| Compound | Symmetry | System | Functional | Remark | Result |
|---|---|---|---|---|---|
| Al2O3 | Pna21 | Be on Al's site | ML-r²SCAN with HSE06 band edges | further charges may be stable | transition level above valence band (0/-1) 1.93 eV |
| SrSnO3/KTaO3 heterojunction grown on PrScO3(001) | - | - | an ML model of a dielectric-dependent hybrid + spin-orbit coupling | this method failed a lab check | electron barrier from the first layer into the second -0.18 eV |
| (001)-oriented YTiCu surface | P4/nmm, #129 | - | ML-r²SCAN | - | work function 2.85 eV |
| PtSb on InGaAs2(001) | - | - | ML-r²SCAN with HSE06 band edges | this method failed a lab check | electron barrier 0.04 eV |
| AgCrSnTe2S2 | Imm2 | - | ML-r²SCAN | - | formation energy -0.44 eV per atom |
| amorphous 77.6TiO2·17.6Nb2O5·4.7WO3 | - | - | ML-r²SCAN with HSE06's shift | a learned potential made the glass; this method failed a lab check | predicted Tauc gap 4.02 eV |
| SrCl2(111)/RbHoS2(11-20) stack | - | - | ML-r²SCAN+rVV10 with HSE06 band edges | 4f levels left out | valence offset (film less substrate) -2.22 eV |
| Fe4RhPt | Pc | (011) surface | ML-r²SCAN | - | surface energy 2.21 J/m² |